# Predictions of a model fitted to DFT for materials that may not exist (not first-principles results)

We ran ML-r2SCAN on an orthorhombic Ni$_3$Ir$_{13}$(001) slab [Amm2] and found that its r²SCAN ΔE$_{ads}$(O) is 0.18 eV.
We ran ML-RPBE on a scheelite LaNbO$_4$(001) slab and found that its RPBE adsorption energy of H is 1.31 eV.
When a tetragonal FeIr$_6$Ga(201) slab [P4/mmm] is calculated with an ML model of the study of adsorption in HSE06+D4 (starting from r2SCAN's structures), the H adsorption energy (HSE06+D4) is -0.77 eV.
We ran an ML model of the study of adsorption in HSE06 (starting from r2SCAN's structures) on a trigonal Hf$_2$Al$_2$N(11-21) slab [P-3m1] and found that its HSE06-calculated nitrogen adsorption energy ΔE_N is -2.19 eV.
When a rhombohedral LiY$_2$Zn$_{16}$(0001) slab [R3m] is calculated with ML-RPBE, the ΔE_CO* (RPBE) is -0.90 eV.
When an orthorhombic Li$_5$Pt$_3$(141) slab [Immm] is calculated with ML-RPBE, the RPBE adsorption energy of H is -0.54 eV.
We ran an ML model of the study of adsorption in HSE06 (starting from r2SCAN+rVV10's structures) on a hexagonal Y$_3$Cu$_{13}$B$_2$(10-10) slab [P6/mmm] and found that its HSE06-calculated sulfur adsorption energy ΔE_S is -2.98 eV.
When a trigonal Se(10-10) slab [P3$_1$21] is calculated with an ML model of the study of adsorption in HSE06+D4 (starting from r2SCAN+rVV10's structures), the CO adsorption energy (HSE06+D4) is -0.14 eV.
We ran ML-r2SCAN on the (010) surface of Sc3Nb12GaRh5Au3 [P-1] and found that its r²SCAN ΔE$_{ads}$(O) is -2.57 eV.
When an orthorhombic YAu$_2$Ga(101) slab [Pnma] is calculated with ML-RPBE, the ΔE_CO* (RPBE) is -0.68 eV.
We ran ML-RPBE on a tetragonal Ba$_2$Y$_2$CuAg$_{12}$Sb$_8$(102) slab [P4/mmm] and found that its RPBE adsorption energy of H is -0.09 eV.
When the (110) surface of Nb12Si14B3 [P4mm] is calculated with an ML model of the study of adsorption in HSE06 (starting from r2SCAN+rVV10's structures), the HSE06-calculated oxygen adsorption energy ΔE_O is -1.34 eV.
When a tetragonal Pb$_4$SbTe$_3$(110) slab [I4/mmm] is calculated with ML-r2SCAN, the ΔE_CO* (r2SCAN) is -0.23 eV.
We ran ML-RPBE on an orthorhombic LuB$_3$(010) slab [Pbam] and found that its RPBE adsorption energy of S is -2.79 eV.
We ran ML-RPBE on an orthorhombic CoSi(021) slab [Cmcm] and found that its RPBE adsorption energy of H is -0.21 eV.
When a monoclinic U(BiS$_3$)$_2$(011) slab [P2$_1$/c] is calculated with an ML model of the study of adsorption in HSE06+D4 (starting from r2SCAN's structures), the NH$_3$ adsorption energy (HSE06+D4) is -0.92 eV.
When a cubic Nb$_3$Ru(110) slab [Fm-3m] is calculated with ML-RPBE, the RPBE adsorption energy of S is -2.94 eV.
When a monoclinic SeNiSb$_6$(201) slab [C2/m] is calculated with ML-r2SCAN, the r²SCAN ΔE$_{ads}$(H) is 0.12 eV.
We ran an ML model of the study of adsorption in HSE06+D4 (starting from r2SCAN's structures) on the (111) surface of La3InS [Pm-3m] and found that its H adsorption energy (HSE06+D4) is -1.14 eV.
We ran an ML model of the study of adsorption in HSE06+D4 (starting from r2SCAN's structures) on a tetragonal InHfN(001) slab [P4/nmm] and found that its H adsorption energy (HSE06+D4) is 0.02 eV.
When a monoclinic Sr$_3$PdBi$_3$(201) slab [C2/m] is calculated with ML-RPBE, the RPBE adsorption energy of N is 1.10 eV.
We ran ML-r2SCAN on a monoclinic FeCr$_2$Te$_4$(20-1) slab [C2/m] and found that its ΔE_OH* (r2SCAN) is 0.14 eV.
We ran ML-r2SCAN on a tetragonal Ni$_2$MnAl(112) slab [I4/mmm] and found that its r²SCAN ΔE$_{ads}$(C) is 2.30 eV.
We ran ML-RPBE on the (310) surface of La4RhTe3 [I4132] and found that its ΔE_CO* (RPBE) is -1.64 eV.